ML-r2SCAN predicts that a (111) slab of monoclinic La<sub>5</sub>O<sub>2</sub>NS<sub>4</sub> in C2/m (from the bulk band edges) has a VBM depth below vacuum of 4.48 eV. ML-HSE06 predicts that a (001) slab of monoclinic cesium tetraiodogallate (CsGaI<sub>4</sub>) in P2<sub>1</sub>/c (from the bulk band edges) has a VBM depth below vacuum of 6.66 eV. ML-r2SCAN predicts that a (10-1) slab of monoclinic KP<sub>3</sub>O<sub>8</sub> in P2<sub>1</sub>/c (from the bulk band edges) has a VBM depth below vacuum of 8.21 eV. ML-r²SCAN+rVV10 predicts that the (011) surface of Si(SeCN)F in Pnma (from the bulk band edges) has a VBM depth below vacuum of 6.88 eV. ML-HSE06 gives a (0001) slab of rhombohedral phosphorus trichloride (PCl<sub>3</sub>) in R-3 (from the bulk band edges) a VBM depth below vacuum of 7.43 eV. ML-HSE06 gives a (010) slab of orthorhombic Sc<sub>2</sub>FeS<sub>4</sub> in Cmc2<sub>1</sub> (from the bulk band edges) a VBM depth below vacuum of 6.16 eV. ML-r2SCAN gives a (100) slab of orthorhombic CeCrOSe<sub>2</sub> in Pnma (from the bulk band edges) a VBM depth below vacuum of 4.37 eV. ML-HSE06 gives a (010) slab of monoclinic HgCdS<sub>2</sub> in Cm (from the bulk band edges) a VBM depth below vacuum of 6.38 eV.